Surrogate-model predictions

ML-predicted r2SCAN+rVV10 gives P-6m2 NbN(10-12) on I41md NbAs(103) an ideal work of separation (W$_{sep}$) of 3.1 J/m^2.
ML-predicted r2SCAN+rVV10 gives Zn(0001)/TiO$_{2}$(001) (brookite type) (remark: this method failed a lab check: a work of adhesion's change between two substrates) a separation work of 0.7 J/m^2.
ML-predicted r2SCAN+rVV10 predicts that C2/m HgCdO$_{2}$(100) covered by P6$_{3}$mc CdS(11$\bar{2}$0) has an ideal work of separation (W$_{sep}$) of 0.6 J/m^2.
ML-predicted r2SCAN+rVV10 gives Fm$\bar{3}$m ThO$_{2}$(111) covered by Fm$\bar{3}$m Ni(100) (remark: this method failed a lab check: work of separation) an ideal work of separation (W$_{sep}$) of 1.5 J/m^2.
ML-predicted r2SCAN+rVV10 gives P63/mmc Zr2InN(10-10) on R-3m PdCoO2(01-12) an ideal work of separation (W$_{sep}$) of 2.3 J/m^2.
ML-predicted r2SCAN+rVV10 gives P6$_{3}$/mmc Co(0001) covered by Pm$\bar{3}$n V$_{3}$Ge(111) an ideal work of separation (W$_{sep}$) of 4.3 J/m^2.
ML-predicted r2SCAN+rVV10 gives Ce(001) on Ta2B(101) (CuAl2 structure) (remark: this method has passed no lab check, and failed one on pairs that react) a separation work of 3.4 J/m^2.
ML-predicted r2SCAN+rVV10 gives Pnma LaBO$_{3}$(101) covered by Fm$\bar{3}$m LaSb(100) (remark: this method failed a lab check: work of separation) an ideal work of separation (W$_{sep}$) of 0.6 J/m^2.
ML-predicted r2SCAN+rVV10 predicts that Fd$\bar{3}$m YRh$_{2}$(100) covered by Fd$\bar{3}$m Bi$_{2}$Ru$_{2}$O$_{7}$(100) has an ideal work of separation (W$_{sep}$) of 4.5 J/m^2.
ML-predicted r2SCAN+rVV10 predicts that I$\bar{4}$2d SiO$_{2}$(110) covered by Fm$\bar{3}$m Cu(111) (remark: this method failed a lab check: work of separation) has an ideal work of separation (W$_{sep}$) of 1.2 J/m^2.
ML-predicted r2SCAN+rVV10 gives R3m Ga$_{3}$PO$_{7}$(11$\bar{2}$0) covered by P$\bar{6}$m2 MoP(10$\bar{1}$0) (remark: this method failed a lab check: work of separation) an ideal work of separation (W$_{sep}$) of 1.8 J/m^2.
ML-predicted r2SCAN+rVV10 gives I4/mmm Hf3Te2(001) on P63/mmc PtSn(10-10) an ideal work of separation (W$_{sep}$) of 0.5 J/m^2.
ML-predicted r2SCAN+rVV10 predicts that Pnma LaGaO$_{3}$(110) covered by Fm$\bar{3}$m Pd(111) (remark: this method failed a lab check: work of separation) has an ideal work of separation (W$_{sep}$) of 1.2 J/m^2.
ML-predicted r2SCAN+rVV10 gives F$\bar{4}$3m HoAuSn(110) covered by Fm$\bar{3}$m Pt(111) (remark: this method failed a lab check: work of separation) an ideal work of separation (W$_{sep}$) of 3.6 J/m^2.
ML-predicted r2SCAN+rVV10 predicts that P$\bar{3}$m1 Co$_{2}$AlSi$_{2}$(0001) covered by Fd$\bar{3}$m HfW$_{2}$(111) has an ideal work of separation (W$_{sep}$) of 4.4 J/m^2.
ML-predicted r2SCAN+rVV10 gives Ibam Ba$_{2}$ZnBi$_{2}$(010) covered by P6/mmm TaB$_{2}$(10$\bar{1}$2) (remark: this method failed a lab check: work of separation) an ideal work of separation (W$_{sep}$) of 1.6 J/m^2.